At the ML-r2SCAN+rVV10 level, RaMnS₃ in P6₃/mmc, hexagonal (temperature: 300) shows an isotopically pure average lattice thermal conductivity at room temperature (r2SCAN, BTE) of 4 W m-1 K-1.
At the ML-r²SCAN level, NiSr₃O₄ in P4̄3m, cubic shows a r2SCAN-calculated ε_inf of 4.0.
At the ML-r²SCAN level, Ni₃GaO₃ in P1, triclinic shows a ΔEf of -1.0 eV/atom.
According to ML-r2SCAN with HSE06 band edges, Ta_Al in Ca₃AlN₃ in P2₁/c, monoclinic (growth conditions giving the lowest defect formation energy) (remark: further charges may be stable) has a defect formation enthalpy with the Fermi energy at midgap of 0.9 eV.
According to ML-r²SCAN, C₁₉H₁₈O₃ in P1̄, triclinic has a r2SCAN-calculated ε_inf of 2.9.
According to ML-HSE06 + SOC, AlAs₀.₃₇₅P₀.₆₂₅/In₀.₂₅Al₀.₇₅As₀.₃₇₅P₀.₆₂₅ (substrate: GaAs(110)) (remark: this method failed a lab check) has a valence band offset Ev(AlAs₀.₃₇₅P₀.₆₂₅) − Ev(In₀.₂₅Al₀.₇₅As₀.₃₇₅P₀.₆₂₅) of -0.1 eV.
According to ML-r²SCAN, TePtIn₂ in P4/nmm, tetragonal has an intraband plasma frequency of 4.3 eV.
At the ML-r²SCAN level, a (100)-oriented Rb₃TlSc₂Te₆ surface in C2/c, monoclinic shows a surface energy γ of 0.2 J m-2.
According to ML-HSE06 + SOC, Al₀.₅Ga₀.₅N/In₀.₁₂₅Al₀.₃₇₅Ga₀.₅N (substrate: Al₀.₅₆₂₅Ga₀.₄₃₇₅N(0001)) (remark: this method failed a lab check) has a valence band offset Ev(Al₀.₅Ga₀.₅N) − Ev(In₀.₁₂₅Al₀.₃₇₅Ga₀.₅N) of -0.3 eV.
According to ML-r²SCAN, Nb₃Co₈Pt in P3m1, trigonal has a bulk modulus K of 210 GPa.
According to ML-r2SCAN with HSE06 band edges, antisite potassium on the thulium sublattice in KSe<sub>2</sub>Tm in R-3m, #166 (in the growth regime where the defect forms most readily) (remark: further charges may be stable) has a defect formation enthalpy with the Fermi energy at midgap of 0.4 eV.
According to ML-r2SCAN with HSE06's shift, melt-quenched amorphous SnO₂–In₂O₃–ZrO₂ (88 mol% SnO₂, 4.7 mol% In₂O₃, 7.3 mol% ZrO₂) (remark: a learned potential made the glass; this method failed a lab check) has an estimated optical band gap Eg from the Tauc plot of 2.4 eV.
At the ML-PBEsol level, La₅Mg₃Zn₂In₂₄Ag₁₃ in Fmmm, orthorhombic shows a ρ(300 K) of 34 μΩ-cm.
According to ML-DD-RSH-CAM, V_O in K₂BiYO₄ in P3̄m1, trigonal (remark: further charges may be stable) has a (+/0) thermodynamic transition level above the valence band edge of 2.9 eV.
At the ML-r²SCAN level, Na₂VPO₆ in Pm, monoclinic shows an estimated band gap of 3.3 eV.
At the ML-r2SCAN on a learned potential's paths level, B migration by the vacancy mechanism in CuB2P5 in I-42m (charge: 3, path: the easiest) shows a migration barrier of 3.0 eV.